Estimated by a model fitted to DFT

When fcc Al(110) on top of fcc Ag(110) is calculated with ML-predicted r²SCAN+rVV10, the work of separation is 2.3 J m-2.
When tetragonal Ti$_5$Si$_4$(100) on top of tetragonal Ti$_4$O$_5$(100) is calculated with ML-predicted r²SCAN+rVV10, the work of separation is 3.3 J m-2.
When orthorhombic BaPdS$_2$(110) on top of orthorhombic MoO$_3$(100) is calculated with ML-predicted r²SCAN+rVV10, the work of separation is 0.6 J m-2.
When P-3m1 Ni2In3(10-10) on Fm-3m Pd(100) is calculated with ML-predicted r²SCAN+rVV10, the work of separation is 3.6 J m-2.
When orthorhombic PtGe(001) on top of orthorhombic NiSi(111) is calculated with ML-predicted r²SCAN+rVV10, the work of separation is 2.9 J m-2.
We ran ML-predicted r²SCAN+rVV10 on fcc Ni(111) on top of orthorhombic PbCl$_2$(100) (remark: this method failed a lab check: work of separation) and found that its work of separation is 1 J m-2.
We ran ML-predicted r²SCAN+rVV10 on tetragonal WSi$_2$(101) on top of cubic LaMg$_2$(110) and found that its work of separation is 2.9 J m-2.
We ran ML-predicted r²SCAN+rVV10 on tetragonal TiAlN$_2$(001) [rock salt (100)] on top of tetragonal AgGaS$_2$(101) (remark: this method failed a lab check: work of separation) and found that its work of separation is 1.6 J m-2.
When hexagonal Zn(0001) on top of cubic PbTe(111) is calculated with ML-predicted r²SCAN+rVV10 (remark: this method failed a lab check: work of separation), the work of separation is 0.5 J m-2.
We ran ML-predicted r²SCAN+rVV10 on fcc Cu(100) on top of trigonal La$_2$O$_2$Se(01$\bar{1}$1) (remark: this method failed a lab check: work of separation) and found that its work of separation is 1.1 J m-2.
We ran ML-predicted r²SCAN+rVV10 on zinc-blende BeTe(111)B on top of cubic CeO$_2$(111) and found that its work of separation is 1.1 J m-2.
When Sn(100) on TiAl-ended Ti3AlC(001) (antiperovskite structure) is calculated with ML-predicted r²SCAN+rVV10 (remark: this method has passed no lab check, and failed one on pairs that react), the work of separation is 2.1 J m-2.
When hexagonal LiPd(0001) on top of rhombohedral Bi$_2$Te$_2$Se(0001) is calculated with ML-predicted r²SCAN+rVV10 (remark: this method failed a lab check: work of separation), the work of separation is 1.3 J m-2.
When Fm-3m NiSi2(111) on P6/mmm YB2(10-11) is calculated with ML-predicted r²SCAN+rVV10, the work of separation is 2.3 J m-2.
When R-3m Sb(0001) on P21/c MoO2(10-1) is calculated with ML-predicted r²SCAN+rVV10, the work of separation is 0.4 J m-2.
We ran ML-predicted r²SCAN+rVV10 on 6H SiC(0001)B on top of rhombohedral Ba$_2$BiSbO$_6$(10$\bar{1}$1) and found that its work of separation is 2.6 J m-2.
When rhombohedral CdCl$_2$(0001) on top of tetragonal BaS$_3$(101) is calculated with ML-predicted r²SCAN+rVV10, the work of separation is 0.3 J m-2.
When orthorhombic Mo$_2$C(010) on top of orthorhombic TlAgTe(100) is calculated with ML-predicted r²SCAN+rVV10 (remark: this method failed a lab check: work of separation), the work of separation is 1.8 J m-2.
We ran ML-predicted r²SCAN+rVV10 on tetragonal CuAu(110) on top of cubic FeRh(110) and found that its work of separation is 3.3 J m-2.
We ran ML-predicted r²SCAN+rVV10 on cubic Fe$_3$O$_4$(100) on top of PbFCl-type NdOCl(001) (remark: this method failed a lab check: work of separation) and found that its work of separation is 0.8 J m-2.
When P4/nmm LaOF(100) on F-43m TiPtGe(100) is calculated with ML-predicted r²SCAN+rVV10, the work of separation is 1.3 J m-2.
We ran ML-predicted r²SCAN+rVV10 on rhombohedral Al$_4$C$_3$(0001) on top of pyrite-type RuTe$_2$(111) and found that its work of separation is 0.6 J m-2.
We ran ML-predicted r²SCAN+rVV10 on Pb(001) on TaN-ended TaN(0001) (ε-TaN structure) (remark: this method has passed no lab check, and failed one on pairs that react) and found that its work of separation is 1.1 J m-2.
When P63/mcm Zr5Al3C(10-11) on Pm-3m RuAl(110) is calculated with ML-predicted r²SCAN+rVV10, the work of separation is 3.8 J m-2.
We ran ML-predicted r²SCAN+rVV10 on R-3c LaCuO3(11-20) on Cmcm TaB(010) and found that its work of separation is 5.9 J m-2.
When hexagonal Ti$_5$Si$_3$(0001) on top of WC-type ZrTe(11$\bar{2}$0) is calculated with ML-predicted r²SCAN+rVV10, the work of separation is 2.6 J m-2.
We ran ML-predicted r²SCAN+rVV10 on L21 Co$_2$MnAl(110) on top of orthorhombic Ge$_2$ON$_2$(100) (remark: this method failed a lab check: work of separation) and found that its work of separation is 2.8 J m-2.
We ran ML-predicted r²SCAN+rVV10 on a film of Pt$_3$Sn(111) on BeO(11$\bar{2}$0) (wurtzite type) (remark: this method failed a lab check: a work of adhesion's change between two substrates) and found that its work of separation is 0.6 J m-2.
We ran ML-predicted r²SCAN+rVV10 on trigonal Ag$_2$F(01$\bar{1}$1) on top of cubic Na$_2$S(110) (remark: this method failed a lab check: work of separation) and found that its work of separation is 1.2 J m-2.
We ran ML-predicted r²SCAN+rVV10 on cubic Li$_3$Sb(111) on top of hexagonal AlN(10$\bar{1}$0) and found that its work of separation is 1.3 J m-2.
We ran ML-predicted r²SCAN+rVV10 on tetragonal BiOCl(001) on top of cubic ZnGa$_2$O$_4$(110) and found that its work of separation is 0.3 J m-2.
We ran ML-predicted r²SCAN+rVV10 on tetragonal Fe$_2$B(001) on top of CsCl-type TmTl(100) and found that its work of separation is 4.1 J m-2.